P21/m TiS3(001) on Pnma GeS(100)
functional: ML-r²SCAN+rVV10 with HSE06 band edges
barrier height for holes going from TiS₃ to GeS: -0.55 eV

cubic BaO (100) deposited on orthorhombic Sr₂In₂O₅ (100)
functional: ML-r²SCAN+rVV10 with HSE06 band edges
barrier height for holes going from BaO to Sr₂In₂O₅: -0.41 eV

cubic MgTe₂ (100) deposited on trigonal La₂O₂Se (0001)
functional: ML-r²SCAN+rVV10 with HSE06 band edges
barrier height for holes going from MgTe₂ to La₂O₂Se: 0.14 eV

rhombohedral Ba₂BiSbO₆ (112̄0) deposited on SiO₂ (001) (P4₁2₁2)
functional: ML-r²SCAN+rVV10 with HSE06 band edges
barrier height for holes going from Ba₂BiSbO₆ to SiO₂: 3.14 eV

hexagonal ZnO (101̄0) deposited on 4H SiC (101̄0), coincidence cell 2
functional: ML-r²SCAN+rVV10 with HSE06 band edges
barrier height for holes going from ZnO to SiC: -1.33 eV

chalcopyrite CuAlTe₂ (110) deposited on zircon-type HfSiO₄ (100)
functional: ML-r²SCAN+rVV10 with HSE06 band edges
barrier height for holes going from CuAlTe₂ to HfSiO₄: 4.44 eV

P4/nmm WO3(001) on P4mm BaTiO3(110)
functional: ML-r²SCAN+rVV10 with HSE06 band edges
barrier height for holes going from WO₃ to BaTiO₃: -1.09 eV

tetragonal SnO (001) deposited on trigonal HfSe₂ (0001)
functional: ML-r²SCAN+rVV10 with HSE06 band edges
barrier height for holes going from SnO to HfSe₂: 0.87 eV

cubic antiperovskite Ca₃PN (110) deposited on cubic TiNiSn (110)
functional: ML-r²SCAN+rVV10 with HSE06 band edges
barrier height for holes going from Ca₃PN to TiNiSn: -0.10 eV

orthorhombic Al₂TiO₅ (010) deposited on columbite MgNb₂O₆ (010)
functional: ML-r²SCAN+rVV10 with HSE06 band edges
barrier height for holes going from Al₂TiO₅ to MgNb₂O₆: 0.29 eV

cuprite Cu₂O (111) deposited on rhombohedral ZnGeO₃ (0001)
functional: ML-r²SCAN+rVV10 with HSE06 band edges
barrier height for holes going from Cu₂O to ZnGeO₃: 2.65 eV

cubic LiBr (100) deposited on tetragonal SnO₂ (100)
functional: ML-r²SCAN+rVV10 with HSE06 band edges
barrier height for holes going from LiBr to SnO₂: 1.76 eV